Calculated results with some random noise added

[approximate r2SCAN] ZrO2 [P21/c], yttrium hopping via vacancies, monoclinic, on Zr's site, paired with a vacancy of Zr, charge -5 (remark: The guest and the vacancy have formal charges of one sign, so they may repel, and be kept together only by the definition): activation energy for migration (along [0 0 1]) = 2.64 eV
[approximate HSE06] polar orthorhombic HfO2, substitutional Si on the Hf sublattice beside Sc substituting for Hf: transition level above valence band (-2/-3) = 5.39 eV
[approximate HSE06] diamond cubic Si [Fd-3m], nearest-neighbour configuration of the V_Si defect and an empty Si lattice site: E_B (neutral) = 2.2 eV
[approximate HSE06] 4H-SiC [P63mc], gallium replacing a silicon atom next to a Ga_Si substitution: complex binding energy for total charge 0 = 0.08 eV